Estimates, from a fitted model

# ML-estimated bulk modulus K [gigapascals]; ML-estimated shear modulus [GPa]; ML-estimated volume per atom [Å³]
TeAl [Fm-3m, no. 225] = 48.8 24 25.3
Fe₀.₁₁Pt₀.₈₉ = 268 80 14.74
Ce0.99Y0.01ScO3 = 174 80 13.12
SbTe = 38.0 18 31.7
Ti₃Sc₂O₉ = 166 80 11.46
CoSeS₃ = 48.2 35 18.38
ZnS₂O₅ = 27.0 16 13.95
C2MgNd2O6 = 107 49 12.35
CdCa4Te5 = 40.1 22 31.3
CuBr₂O₆ = 23.2 15 14.68
TiYGdSiO₇ = 147 71 12.14
InGdPO = 84 42 19.65
Bi2Sm2PbO8 = 111 50 15.10
Cr₃N₂ = 267 150 9.32
ZnCaO₂ = 115 61 12.37
P₀.₃Os₀.₇ = 329 120 13.54
Cu₀.₃₄Al₁.₆₆O₃ = 215 110 9.06
MgAs₂Sn = 54 24 27.1
KFe4P12 = 135 110 14.36
Ba₂ZnTl₂Cu₂O₈ = 111 42 14.43
NaPSi₂O₆ = 58 34 12.41
YP₁₂Mo₄ = 153 100 15.62
Li(FeSb3)4 [Im-3] = 91 51 21.7
NiKF₄ = 41.9 22 13.85
Al₂Sc₂BaO₇ = 127 69 12.62
SrFe(GeO3)2 = 103 46 12.76
Al₃O₄ = 248 160 8.61
Er₁₀YPd₁₀Ge₆In₈ = 98 43 20.3
Ti₀.₉₈Hf₀.₀₂N = 303 190 9.66
In0.4Ga0.6Sb = 53 28 30.7
SbS = 26.8 16 25.5
CsGa3S7Si = 33.0 19 24.0